gadolinium orthoferrite (FeGdO3)
functional: ML-r2SCAN+U and HSE06
static relative permittivity: 25.3

Al2Se3 (space group Cc), Se_Al
functional: ML-DD-RSH-CAM
remark: further charges may be stable
trap level Et − Ev (-1/0): 0.96 eV

Ti3ZrZn2O10 (space group Pbcm)
functional: ML-r2SCAN
electron band mass: 1.54 mₑ

Y2SeS2 (space group Immm)
functional: ML-r2SCAN+rVV10
hole effective mass: 0.76 mₑ

Ni2ScYSb2 (space group R-3m), temperature: 300
functional: ML-r2SCAN
isotopically pure average lattice thermal conductivity at 300 K (r2SCAN, BTE): 7.3 W/mK

GeSb2Te4 (space group R3m), Sn_Sb
functional: ML-DD-RSH-CAM
remark: further charges may be stable
trap level Et − Ev (-1/0): 0.00 eV

junction between In0.1875Al0.375Ga0.4375P and AlAsSb (Sb fraction 0.125), (110) orientation, at the in-plane lattice constant of GaAs
functional: ML-HSE06 + spin-orbit coupling
remark: this method failed a lab check
band offset VBM(In0.1875Al0.375Ga0.4375P) − VBM(AlAs0.875Sb0.125): -0.36 eV

KC4O3N2H4I (space group P21/c), K_O
functional: ML-HSE06
remark: further charges may be stable
trap level Et − Ev (-1/0): 2.51 eV

non-crystalline Co34Si17C49 (2.998 g/cc)
functional: ML-r2SCAN+rVV10
remark: a learned potential made the glass
elastic modulus (E): 324 GPa

junction between InGaAs (In fraction 0.3125) and GaAsSb (Sb fraction 0.375), (001) orientation, at the in-plane lattice constant of In0.75Al0.25As
functional: ML-HSE06 + spin-orbit coupling
remark: this method failed a lab check
band offset VBM(In0.3125Ga0.6875As) − VBM(GaAs0.625Sb0.375): -0.24 eV

Ga2Mn2Ge (space group P-3m1), (0001)-oriented surface
functional: an ML model of the study of adsorption in HSE06 (starting from r2SCAN's structures)
adsorption energy E_ads of NH3 calculated with the HSE06 hybrid functional: -0.76 eV

Sc2Sr3O5Te (space group P4/mmm), v_O×, μ_O at the O-rich limit
functional: ML-r2SCAN
formation enthalpy: 6.71 eV

MoLaO4 (space group P-1)
functional: ML-r2SCAN+U
bulk modulus B0: 114 GPa

ScCuTe2 (space group C2/m), substitutional vanadium on the Cu site
functional: ML-r2SCAN with HSE06 band edges
remark: further charges may be stable
trap level Et − Ev (0/+1): 0.43 eV

junction between KNbO3 and Y0.5Bi0.5ScO3, (001) orientation, at the in-plane lattice constant of BaHf0.25Ti0.75O3
functional: an ML model of a dielectric-dependent hybrid + spin-orbit coupling
remark: this method failed a lab check
band offset VBM(KNbO3) − VBM(Y0.5Bi0.5ScO3): -0.65 eV

Bi4ZnMgBa2 (space group I-4m2)
functional: ML-r2SCAN+rVV10
modulus of rigidity: 22.9 GPa

Pb(111) on YF3(001) (β-YF3 structure)
functional: ML-r2SCAN+rVV10 with HSE06 band edges
barrier height ΦBn: 4.16 eV

Sn8NiBe7Ag16Se32 (space group C2)
functional: ML-r2SCANh
formation energy per atom: -0.46 eV per atom

In2Zn (space group Fm-3m)
functional: ML-r2SCAN
formation energy per atom: 0.04 eV per atom

amorphous ZrO2 with a Tc3Ta metal gate
functional: ML-r2SCAN
remark: a learned potential made the glass; this method failed a lab check
Φm,eff: 4.14 eV

H3V2O3S4 (space group P63), T = 300 K
functional: ML-r2SCAN
lattice thermal conductivity κl in the absence of isotopic disorder: 3.3 W/mK

Ag(111) coating on M′-fergusonite-type YTaO4(010)
functional: ML-r2SCAN+rVV10 with HSE06 band edges
barrier height ΦBn: 1.19 eV

amorphous La77Sc16Si7 oxide
functional: ML-r2SCAN+rVV10
remark: a learned potential made the glass
formation energy per atom (E_form): -3.68 eV per atom

Ga2Be3Si6O18 (space group C2), (001)-oriented surface, from the bulk band edges
functional: ML-r2SCAN
VBM depth below vacuum: 8.40 eV